Rough figures, taken from calculations and perturbed at random

Calculations on one O atom in place of a host C atom directly beside Al at a site normally held by Si in 4H-SiC (P63mc) with approximate HSE06 yield a transition level above valence band (+1/0) of 3.1 eV.
Calculations on Mg on Al's site next to Zn on Al's site in corundum (Al2O3) with approximate HSE06 yield a transition level above valence band (0/-1) of 0.87 eV.
Calculations on one C atom in place of a host O atom as a nearest neighbour of the La-on-Hf substitution in monoclinic HfO2 (P21/c) with approximate HSE06 yield a +3/+2 ionization level above the VBM of 2.67 eV.